Output of a DFT surrogate for real and hypothetical materials (not first-principles results)

Formula; Method; Remark; Schottky barrier Φ_n [eV]
orthorhombic Ni2Si(001) contact on cubic NaBr(100); ML-r2SCAN+rVV10 with HSE06 band edges; this method failed a lab check; 2.03
P63/mmc AuSn(10-10) on P63mc BeO(10-10); ML-r2SCAN+rVV10 with HSE06 band edges; this method failed a lab check; 5.11
Pm-3m BaNbO3(111) on Pnma YScO3(110); ML-r2SCAN+rVV10 with HSE06 band edges; this method failed a lab check; 2.22
orthorhombic TiSi(001) contact on orthorhombic V2MoO8(010); ML-r2SCAN+rVV10 with HSE06 band edges; this method failed a lab check; -0.18
Pnma Co2Si(001) on R-3c GaBO3(10-14); ML-r2SCAN+rVV10 with HSE06 band edges; this method failed a lab check; 2.07
monoclinic Pd7Se2(10-1) contact on tetragonal Sr3Ti2O7(001); ML-r2SCAN+rVV10 with HSE06 band edges; this method failed a lab check; 1.28
Pm-3m TbZn(110) on P42/mnm MgH2(110), fit 4; ML-r2SCAN+rVV10 with HSE06 band edges; "this method failed a lab check; 4f levels left out"; 1.28
hexagonal Re(10-10) contact on t-HfO2(001); ML-r2SCAN+rVV10 with HSE06 band edges; this method failed a lab check; 1.91
body-centered cubic Ta(110) contact on α-GaGeTe(0001), lattice match 2; ML-r2SCAN+rVV10 with HSE06 band edges; this method failed a lab check; 0.55
hexagonal Mg(10-11) contact on orthorhombic Sr2In2O5(100); ML-r2SCAN+rVV10 with HSE06 band edges; this method failed a lab check; -0.02
Pm-3m NbIr3(111) on Imma Zn2SnO4(101) [spinel (111)]; ML-r2SCAN+rVV10 with HSE06 band edges; this method failed a lab check; 0.00
orthorhombic Ni2Si(100) contact on tetragonal AgYTe2(001); ML-r2SCAN+rVV10 with HSE06 band edges; this method failed a lab check; 0.64
cubic Pd13Te3(100) contact on trigonal PtS2(0001); ML-r2SCAN+rVV10 with HSE06 band edges; this method failed a lab check; 0.58
cubic Ti2C(110) contact on cubic Li2AgSb(100); ML-r2SCAN+rVV10 with HSE06 band edges; this method failed a lab check; 0.86
Pnma TiB(001) on C2/m Ga2O3(100); ML-r2SCAN+rVV10 with HSE06 band edges; this method failed a lab check; 0.04
L12 NbRh3(100) contact on trigonal SrZn2As2(0001), lattice match 2; ML-r2SCAN+rVV10 with HSE06 band edges; this method failed a lab check; 0.43